Surrogate-model predictions (not calculations).

an ML model of the study of adsorption in HSE06+D4 (starting from r²SCAN's structures) gives MoO₂Cl(111̄) (Cm) an adsorption energy of H by HSE06+D4 of -0.41 eV.
ML-RPBE gives Mg₃SeS₂(101̄2) (P3̄m1) an adsorption energy of H2O by RPBE of -0.52 eV.